Within ML-r²SCAN, ZnGa2SiN4 (Pmn21) is found to have a shear modulus of 120 GPa.
Within ML-r2SCAN+rVV10, Ba6Se5S (C2/m) is found to have a shear modulus of 25 GPa.
Within ML-r²SCAN, La2Ag4Al5 (Immm) is found to have a shear modulus of 46 GPa.
Within ML-r2SCAN+rVV10, RbInSb (C2/m) is found to have a shear modulus of 13 GPa.
Within ML-r²SCAN, La2In3Ga (Pmm2) is found to have a shear modulus of 39 GPa.
Within ML-r²SCAN, Ag8Au2Te5Br30 (P-1) is found to have a shear modulus of 4.8 GPa.
Ba4Sr6Se5S2O3 (Pmn21) was studied in ML-r2SCAN+rVV10, where its shear modulus equals 29 GPa.
Within ML-r²SCAN, HfTa4MoAs6 (P3m1) is found to have a shear modulus of 105 GPa.
Within ML-r²SCAN, Mn5Ga2Si (I4/mmm) is found to have a shear modulus of 77 GPa.
KCu3S2 (P-3m1) was studied in ML-r2SCAN+rVV10, where its shear modulus equals 12 GPa.
Within ML-r²SCAN, CaPdPtIn2 (P4/nmm) is found to have a shear modulus of 16 GPa.
HfYV4 (F-43m) was studied in ML-r²SCAN, where its shear modulus equals 17 GPa.